Estimates for ideal, clean interfaces

[ML-predicted r2SCAN+rVV10] hexagonal WB2(0001)/hexagonal WSe2(0001) interface (remark: this method failed a lab check: work of separation): work of separation = 1.12 J m-2
[ML-predicted r2SCAN+rVV10] orthorhombic Ga(001)/orthorhombic MoP2(111) interface: work of separation = 1.64 J m-2
[ML-predicted r2SCAN+rVV10] tetragonal NbTe4(100)/monoclinic MoTe2(001) interface: work of separation = 0.33 J m-2
[ML-predicted r2SCAN+rVV10] cubic Sr3BiN(100)/SiO2(001) [P41212] interface: work of separation = 3.1 J m-2
[ML-predicted r2SCAN+rVV10] Li(110) on LaPO4(001) (monazite structure) (remark: this method failed a lab check: a work of adhesion's change between two substrates): work of separation = 1.1 J m-2
[ML-predicted r2SCAN+rVV10] hexagonal Co(10-10)/trigonal PtSe2(0001) interface: work of separation = 1.58 J m-2
[ML-predicted r2SCAN+rVV10] trigonal V6C5(0001)/cubic ErMg(100) interface: work of separation = 3.83 J m-2
[ML-predicted r2SCAN+rVV10] Pb(111)–rutile-structured IrO2(110) interface (remark: this method has passed no lab check, and failed one on pairs that react): work of separation = 1.77 J m-2
[ML-predicted r2SCAN+rVV10] Zn(0001)–HfO2(101) (tetragonal zirconia type) interface (remark: this method failed a lab check: a work of adhesion's change between two substrates): work of separation = 0.48 J m-2
[ML-predicted r2SCAN+rVV10] tetragonal Ti2N(111)/cubic BaNbO3(110) interface: work of separation = 2.35 J m-2
[ML-predicted r2SCAN+rVV10] cubic PrMg2(111)/cubic CaTe(100) interface (remark: this method failed a lab check: work of separation): work of separation = 0.79 J m-2
[ML-predicted r2SCAN+rVV10] cubic LaBi(100)/rhombohedral Pt3Te4(0001) interface: work of separation = 0.76 J m-2
[ML-predicted r2SCAN+rVV10] Ba(110) on ScB2(10−11) (aluminium diboride structure) (remark: this method has passed no lab check, and failed one on pairs that react): work of separation = 1.55 J m-2
[ML-predicted r2SCAN+rVV10] Cu(111)–scheelite-structured CaWO4(001) interface (remark: this method failed a lab check: a work of adhesion's change between two substrates): work of separation = 0.53 J m-2
[ML-predicted r2SCAN+rVV10] tetragonal Nb5Te4(110)/tetragonal In(101) interface: work of separation = 0.72 J m-2
[ML-predicted r2SCAN+rVV10] R-3m SrCN2(11-20) on P63/mmc K3Bi(0001): work of separation = 0.52 J m-2
[ML-predicted r2SCAN+rVV10] Fm-3m Th(111) on Pm-3m HfRu(110): work of separation = 3.23 J m-2
[ML-predicted r2SCAN+rVV10] trigonal Co2AlSi2(0001)/tetragonal CuInS2(110) interface (remark: this method failed a lab check: work of separation): work of separation = 1.14 J m-2
[ML-predicted r2SCAN+rVV10] hexagonal YSi2(10-11)/hexagonal Zr(10-10) interface: work of separation = 3.25 J m-2
[ML-predicted r2SCAN+rVV10] CuAu(101)–zircon-structured ZrSiO4(100) interface (remark: this method failed a lab check: a work of adhesion's change between two substrates): work of separation = 0.75 J m-2
[ML-predicted r2SCAN+rVV10] Pm-3m PrHg(100) on Pm-3m TiRu(111): work of separation = 3.76 J m-2
[ML-predicted r2SCAN+rVV10] P6322 Ni3N(11-21) on Fm-3m Rh(111): work of separation = 4.32 J m-2
[ML-predicted r2SCAN+rVV10] cubic Rb2TeCl6(100)/orthorhombic Ba2ZnSb2(010) interface: work of separation = 0.31 J m-2
[ML-predicted r2SCAN+rVV10] Im-3m Nb(110) on Pm-3m TbZn(100): work of separation = 3.31 J m-2